Machine-learning estimates for possibly hypothetical materials

Q: What does ML-r²SCAN give for RbCuZnH6 (P-3)?
A: The hole mass is 1.22 m_e.

Task: estimate the ML-r²SCAN result for Li2Ni23O24 (P2/m).
Answer: hole mass 2.62 m_e

Task: estimate the ML-r²SCAN+U result for NiGe(BO3)2 (R-3).
Answer: hole mass 3.11 m_e

Q: What does ML-r²SCAN give for Lu2MnO4 (Fd-3m)?
A: The hole mass is 3.3 m_e.

Q: What does ML-r²SCAN give for Ba5Y8Mn4O21 (I4/m)?
A: The hole mass is 30.7 m_e.

Q: What does ML-r²SCAN+rVV10 give for Cs8HI3Cl4 (R-3m)?
A: The hole mass is 18.2 m_e.

Task: estimate the ML-r²SCAN+U result for KNiPdF6 (C2).
Answer: hole mass 25.6 m_e

Q: What does ML-r²SCAN give for MgScO(LaO3) (Cmm2)?
A: The hole mass is 2.16 m_e.

Q: What does ML-r²SCAN+U+rVV10 give for CsCeMnCl6 (P312)?
A: The hole mass is 48 m_e.

Task: estimate the ML-r²SCAN result for Rb2CaH3F (Immm).
Answer: hole mass 1.92 m_e

Task: estimate the ML-r²SCAN+rVV10 result for ZnRh2SiS6 (P1).
Answer: hole mass 1.68 m_e

Q: What does ML-r²SCAN+rVV10 give for Si6H12N6O10Zn (P-1)?
A: The hole mass is 8.8 m_e.

Task: estimate the ML-r²SCAN result for BaCuC2O6 (P1).
Answer: hole mass 5.6 m_e

Task: estimate the ML-r²SCAN result for Ba2SmNbO6 (Fm-3m).
Answer: hole mass 2.30 m_e

Task: estimate the ML-r²SCAN+rVV10 result for SrNbVO6 (C2/m).
Answer: hole mass 3.3 m_e

Task: estimate the ML-r²SCAN+rVV10 result for K2Li2TiSe4 (I-42m).
Answer: hole mass 1.29 m_e

Q: What does ML-r²SCAN, averaged at 300 K, over all directions give for CaS4O9 (C2/c)?
A: The mean hole mass is 8.0 mₑ.

Task: estimate the ML-r²SCAN result for BaIn4Ni3Ag6F26 (Imma).
Answer: hole mass 22.6 m_e

Q: What does ML-r²SCAN+rVV10 give for MgAl2Se2S2 (R-3m)?
A: The hole mass is 2.72 m_e.

Task: estimate the ML-r²SCAN result for PrAs3O9 (C2/m).
Answer: hole mass 3.16 m_e

Task: estimate the ML-r²SCAN+U result for Al2GaGe3F15 (P-3c1).
Answer: hole mass 5.0 m_e

Task: estimate the ML-r²SCAN+rVV10 result for Rb3NaHf2S6 (C2/m).
Answer: hole mass 1.01 m_e

Q: What does ML-r²SCAN+rVV10 give for KNa3Zr2Se6 (C2/m)?
A: The hole mass is 0.76 m_e.

Q: What does ML-r²SCAN give for CuMg2(AsO4)2 (P-1)?
A: The hole mass is 10.4 m_e.